According to ML-r2SCAN+rVV10, AlF3(01−12) covered by Y(0001) (remark: this method failed a lab check) has a W_sep of 1.48 J/m2.
According to ML-r2SCAN+rVV10, WSi2(001) covered by Cr(110) (remark: this method failed a lab check) has a W_sep of 4.22 J/m2.